Compound, Symmetry, Method, Rigidity modulus [GPa]
Co3FePtSi3, Pm, ML-DFT-r2SCAN, 87
B3AgSr, "P2_1/m, no. 11", ML-r2SCAN+rVV10, 52
Sn9Fe4Al11, "Cmmm, no. 65", ML-DFT-r2SCAN, 38.6
RhPtO4, "Cmmm, no. 65", ML-r2SCAN+U, 95